rhombohedral Ho₃Pt₄ (No. 148) by ML-r2SCAN -> mean interband ε2 from 800 to 2500 nm 43.7
cubic Na₅Se₈ (No. 216) by ML-r2SCAN+rVV10 -> mean interband ε2 from 800 to 2500 nm 7.0
La2Pt3AlP4 (P-4m2) by ML-r2SCAN -> mean interband ε2 from 800 to 2500 nm 26.0
orthorhombic YTaZn₂Ga (No. 44) by ML-r2SCAN -> mean interband ε2 from 800 to 2500 nm 31.3
Y4NiLi2Ag (R-3m) by ML-r2SCAN -> mean interband ε2 from 800 to 2500 nm 28.5
LaIn11Re2GeC6 (I4/mmm) by ML-r2SCAN -> mean interband ε2 from 800 to 2500 nm 28.4
hexagonal ordered Mg₀.₅Zn₁.₅Al (No. 194) by ML-r2SCAN -> mean interband ε2 from 800 to 2500 nm 89.1
monoclinic Mg₈Al₂Ga (No. 8) by ML-r2SCAN -> mean interband ε2 from 800 to 2500 nm 67.3
cubic TbAu₂Sb (No. 225) by ML-r2SCAN -> mean interband ε2 from 800 to 2500 nm 46.9
tetragonal Y₃AlGeSi₄ (No. 109) by ML-r2SCAN -> mean interband ε2 from 800 to 2500 nm 45.4
tetragonal TaTi₄Ir₃W₃C₇ (No. 81) by ML-r2SCAN -> mean interband ε2 from 800 to 2500 nm 40.1
V6TiAl (Pm-3) by ML-r2SCAN -> mean interband ε2 from 800 to 2500 nm 58.0
orthorhombic AlNbZn (No. 74) by ML-r2SCAN -> mean interband ε2 from 800 to 2500 nm 36.4
orthorhombic Pd₂CuGe (No. 63) by ML-r2SCAN -> mean interband ε2 from 800 to 2500 nm 29.9
orthorhombic Mg₁₀In₂₁Pd₅ (No. 25) by ML-r2SCAN -> mean interband ε2 from 800 to 2500 nm 76.6
tetragonal TbNi₄As₂ (No. 136) by ML-r2SCAN -> mean interband ε2 from 800 to 2500 nm 39.4